Surrogate-model predictions

ML-predicted HSE06 run on HfO₂ [Pca2₁], Si dopant on a Hf site complexed with the N interstitial (Si_Hf–Nᵢ) finished: pairing energy (isolated defects minus complex) for (Si_Hf-Nᵢ)⁴⁺ from Si_Hf⁺ + Nᵢ³⁺ = 2.28 eV